| Formula | Functional | Remark | Threshold shift [V] |
|---|---|---|---|
| amorphous SiO2/HfO2 interface modified by an oxide layer of 50 at.% C and 50 at.% Sc on a cation basis | ML-r²SCAN | a learned potential made the glass; this method failed a lab check; the HfO2 is largely crystalline | -0.308 |
| amorphous SiO2/HfO2 with a dipole layer of Tm oxide (3.6×10¹⁴ cations/cm²) | ML-r²SCAN | a learned potential made the glass; this method failed a lab check; the HfO2 is largely crystalline | -0.244 |
| amorphous SiO2/HfO2 interface modified by an oxide layer of 75 at.% B and 25 at.% Te on a cation basis | ML-r²SCAN | a learned potential made the glass; this method failed a lab check; the HfO2 is largely crystalline | -0.567 |
| amorphous SiO2/HfO2 interface modified by an oxide layer of 75 at.% Sn and 25 at.% In on a cation basis | ML-r²SCAN | a learned potential made the glass; this method failed a lab check; the HfO2 is largely crystalline | -0.043 |
| amorphous SiO2/HfO2 interface modified by an oxide layer of 50 at.% Tb and 50 at.% Sr on a cation basis | ML-r²SCAN | a learned potential made the glass; this method failed a lab check; the HfO2 is largely crystalline | -0.844 |
| amorphous SiO2/HfO2 interface modified by an oxide layer of 75 at.% Lu and 25 at.% Po on a cation basis | ML-r²SCAN | a learned potential made the glass; this method failed a lab check; the HfO2 is largely crystalline | -0.614 |
| amorphous SiO2/HfO2 interface modified by an oxide layer of 75 at.% Ag and 25 at.% Mg on a cation basis | ML-r²SCAN | a learned potential made the glass; this method failed a lab check; the HfO2 is largely crystalline | -0.859 |
| amorphous SiO2/HfO2 interface modified by an oxide layer of 50 at.% Ga and 50 at.% Lu on a cation basis | ML-r²SCAN | a learned potential made the glass; this method failed a lab check; the HfO2 is largely crystalline | -0.078 |
| amorphous SiO2/HfO2 interface modified by an oxide layer of 75 at.% Y and 25 at.% Ce on a cation basis | ML-r²SCAN | a learned potential made the glass; this method failed a lab check; the HfO2 is largely crystalline | -0.442 |
| amorphous SiO2/HfO2 with an oxide layer of 50% Gd and 50% W | ML-r²SCAN | a learned potential made the glass; this method failed a lab check; the HfO2 is largely crystalline | -0.251 |
| amorphous SiO2/HfO2 with a dipole layer of Ge oxide (10.9×10¹⁴ cations/cm²) | ML-r²SCAN | a learned potential made the glass; this method failed a lab check; the HfO2 is largely crystalline | -0.060 |
| amorphous SiO2/HfO2 interface modified by an oxide layer of 75 at.% Th and 25 at.% Pr on a cation basis | ML-r²SCAN | a learned potential made the glass; this method failed a lab check; the HfO2 is largely crystalline | -0.441 |
| amorphous SiO2/HfO2 interface modified by an oxide layer of 75 at.% Sr and 25 at.% Pr on a cation basis | ML-r²SCAN | a learned potential made the glass; this method failed a lab check; the HfO2 is largely crystalline | -1.053 |
| amorphous SiO2/HfO2 with an oxide layer of 50% Ca and 50% Ta, at 3.6×10¹⁴ cations/cm² | ML-r²SCAN | a learned potential made the glass; this method failed a lab check; the HfO2 is largely crystalline | -0.472 |
| amorphous SiO2/HfO2 interface modified by an oxide layer of 50 at.% Ca and 50 at.% Ba on a cation basis | ML-r²SCAN | a learned potential made the glass; this method failed a lab check; the HfO2 is largely crystalline | -1.165 |
| a-SiO2/a-HfO2 interface with TeO_x interlayer | ML-r²SCAN | a learned potential made the glass; this method failed a lab check; the HfO2 is largely crystalline | -0.913 |
| amorphous SiO2/HfO2 interface modified by an oxide layer of 75 at.% Ac and 25 at.% Zr on a cation basis | ML-r²SCAN | a learned potential made the glass; this method failed a lab check; the HfO2 is largely crystalline | -0.507 |
| amorphous SiO2/HfO2 interface modified by an oxide layer of 75 at.% Ti and 25 at.% Po on a cation basis | ML-r²SCAN | a learned potential made the glass; this method failed a lab check; the HfO2 is largely crystalline | -0.568 |
| amorphous SiO2/HfO2 interface modified by an oxide layer of 50 at.% Sc and 50 at.% Po on a cation basis | ML-r²SCAN | a learned potential made the glass; this method failed a lab check; the HfO2 is largely crystalline | -0.675 |
| amorphous SiO2/HfO2 interface modified by an oxide layer of 75 at.% Te and 25 at.% Li on a cation basis | ML-r²SCAN | a learned potential made the glass; this method failed a lab check; the HfO2 is largely crystalline | -0.967 |
| amorphous SiO2/HfO2 interface modified by an oxide layer of 75 at.% Dy and 25 at.% Ge on a cation basis | ML-r²SCAN | a learned potential made the glass; this method failed a lab check; the HfO2 is largely crystalline | -0.312 |
| amorphous SiO2/HfO2 interface modified by an oxide layer of 75 at.% Cs and 25 at.% Sc on a cation basis | ML-r²SCAN | a learned potential made the glass; this method failed a lab check; the HfO2 is largely crystalline | -1.746 |
| amorphous SiO2/HfO2 interface modified by an oxide layer of 75 at.% Pr and 25 at.% Mg on a cation basis | ML-r²SCAN | a learned potential made the glass; this method failed a lab check; the HfO2 is largely crystalline | -0.567 |
| amorphous SiO2/HfO2 interface modified by an oxide layer of 75 at.% Eu and 25 at.% Sr on a cation basis | ML-r²SCAN | a learned potential made the glass; this method failed a lab check; the HfO2 is largely crystalline | -0.622 |
| amorphous SiO2/HfO2 with an oxide layer of U, at 10.9×10¹⁴ cations/cm² | ML-r²SCAN | a learned potential made the glass; this method failed a lab check; the HfO2 is largely crystalline | -0.257 |
| amorphous SiO2/HfO2 interface modified by an oxide layer of 75 at.% Mo and 25 at.% Bi on a cation basis | ML-r²SCAN | a learned potential made the glass; this method failed a lab check; the HfO2 is largely crystalline | -0.406 |
| a-SiO2/a-HfO2 interface with RbO_x interlayer | ML-r²SCAN | a learned potential made the glass; this method failed a lab check; the HfO2 is largely crystalline | -2.192 |
| amorphous SiO2/HfO2 with an oxide layer of 50% Al and 50% Ba | ML-r²SCAN | a learned potential made the glass; this method failed a lab check; the HfO2 is largely crystalline | -0.737 |
| amorphous SiO2/HfO2 interface modified by an oxide layer of 75 at.% B and 25 at.% Ca on a cation basis | ML-r²SCAN | a learned potential made the glass; this method failed a lab check; the HfO2 is largely crystalline | -0.463 |
| amorphous SiO2/HfO2 interface modified by an oxide layer of 75 at.% Sr and 25 at.% Tl on a cation basis | ML-r²SCAN | a learned potential made the glass; this method failed a lab check; the HfO2 is largely crystalline | -1.190 |
| amorphous SiO2/HfO2 interface modified by an oxide layer of 75 at.% Nb and 25 at.% Ta on a cation basis | ML-r²SCAN | a learned potential made the glass; this method failed a lab check; the HfO2 is largely crystalline | -0.232 |
| amorphous SiO2/HfO2 interface modified by an oxide layer of 75 at.% Rb and 25 at.% C on a cation basis | ML-r²SCAN | a learned potential made the glass; this method failed a lab check; the HfO2 is largely crystalline | -1.849 |